Estimates, from a fitted model

# ML-estimated volume per atom V₀ [Å³/atom]; ML-estimated modulus of compression [gigapascals]
TmAl4TcGeRh, 16.44, 127
RbFe2Cl5, 24.9, 19.8
BaAlBS4, 23.0, 36.5
Gd2Er2V2Se2O9, 14.66, 112
KGdH2WC2O9, 12.71, 48.4
Cs3Al0.96Ga0.04As2, 39.0, 15.5
Zr0.9Ti0.1Se2, 24.7, 36.9
KLi2PS4, 21.6, 28.0
AlH3NF3, 8.27, 40.0
Sb2InS4F, 22.9, 29.7
La5H19Pb6N2O10, 13.24, 35.1
Ba3MgIrO6, 15.33, 109
Zr3GaN2, 14.53, 189
YbGdSe3, 25.6, 67
Ni3Se8, 18.67, 71
YAgSe2, 24.8, 54